# ML estimates for known or invented materials (not calculations)

ML-r2SCAN+rVV10 predicts that (ZrO2)0.66(SiO2)0.18(HfO2)0.16 glass (remark: a learned potential made the glass) has a density of 5.58 g/cc.
ML-r2SCAN+rVV10 predicts that (B2O3)0.407(TiO2)0.519(P2O5)0.074 glass (remark: a learned potential made the glass) has a density of 2.66 g/cc.
ML-r2SCAN+rVV10 predicts that Hf0.5Y0.33La0.17O1.548N0.135 glass (remark: a learned potential made the glass) has a density of 7.50 g/cc.
ML-r2SCAN+rVV10 gives (HfO2)0.627(Lu2O3)0.307(WO3)0.065 glass (remark: a learned potential made the glass) a density of 9.23 g/cc.
ML-r2SCAN+rVV10 gives amorphous La92Ti8 oxide (remark: a learned potential made the glass) a density of 6.10 g/cc.
ML-r2SCAN+rVV10 gives (Nb2O5)0.39(Ta2O5)0.236(TiO2)0.374 glass (remark: a learned potential made the glass) a density of 5.18 g/cc.
ML-r2SCAN+rVV10 predicts that (ZnO)0.503(Ga2O3)0.143(SnO2)0.251(WO3)0.103 glass (remark: a learned potential made the glass) has a density of 6.01 g/cc.
ML-DFT-r2SCAN gives non-crystalline Co85Nb7B8 (at.%) (remark: a learned potential made the glass) a density of 8.72 g/cc.
ML-r2SCAN+rVV10 gives (K2O)0.328(ZrO2)0.507(Y2O3)0.164 glass (remark: a learned potential made the glass) a density of 4.24 g/cc.
ML-r2SCAN+rVV10 predicts that amorphous Ge54Mo34Y12 oxide (remark: a learned potential made the glass) has a density of 4.34 g/cc.
ML-r2SCAN+rVV10 predicts that amorphous Bi55Cr41Hf4 oxide (remark: a learned potential made the glass) has a density of 7.07 g/cc.
ML-r2SCAN+rVV10 gives (K2O)0.76(Li2O)0.24 glass (remark: a learned potential made the glass) a density of 2.96 g/cc.
ML-r2SCAN+rVV10 gives amorphous Hf55Sc25Ta20 oxide (remark: a learned potential made the glass) a density of 8.04 g/cc.
ML-r2SCAN+rVV10 gives (SiO2)0.758(B2O3)0.161(P2O5)0.081 glass (remark: a learned potential made the glass) a density of 2.16 g/cc.
ML-r2SCAN+rVV10 predicts that amorphous Ni56K31P13 oxide (remark: a learned potential made the glass) has a density of 3.81 g/cc.
ML-r2SCAN+rVV10 gives amorphous Co83Zr11Nb6 oxide (remark: a learned potential made the glass) a density of 5.58 g/cc.
ML-r2SCAN+rVV10 predicts that Sb17Te21Se62 glass (at.%) (remark: a learned potential made the glass) has a density of 5.08 g/cc.
ML-r2SCAN+rVV10 predicts that Ti0.35Si0.33Al0.32O0.978N0.575 glass (remark: a learned potential made the glass) has a density of 3.34 g/cc.
ML-r2SCAN+rVV10 predicts that (B2O3)0.82(Al2O3)0.09(La2O3)0.09 glass (remark: a learned potential made the glass) has a density of 2.60 g/cc.
ML-r2SCAN+rVV10 predicts that Si0.66Mg0.16B0.11In0.07O1.273N0.318 glass (remark: a learned potential made the glass) has a density of 2.84 g/cc.
ML-r2SCAN+rVV10 gives amorphous Si34Sn34In32 oxide (remark: a learned potential made the glass) a density of 5.21 g/cc.
ML-r2SCAN+rVV10 gives Sn11Sb57Te32 glass (at.%) (remark: a learned potential made the glass) a density of 6.15 g/cc.
ML-r2SCAN+rVV10 gives (Ta2O5)0.333(HfO2)0.413(GeO2)0.253 glass (remark: a learned potential made the glass) a density of 7.40 g/cc.
ML-r2SCAN+rVV10 gives Si0.85Ca0.15O0.722N0.752 glass (remark: a learned potential made the glass) a density of 2.78 g/cc.